Predictions of a model fitted to DFT (not simulated directly)

Al₂CaO₄ in P2₁/m, Gd(Ca) center by ML-r2SCAN with HSE06 band edges (remark: further charges may be stable; 4f levels left out) => (+1/0) defect level above the top of the valence band 6.06 eV